Machine-learning estimates, not calculations

Im-3m V(110) on Fm-3m Ir(111) by ML-estimated r²SCAN+rVV10 → work of interfacial separation 6.65 J/m²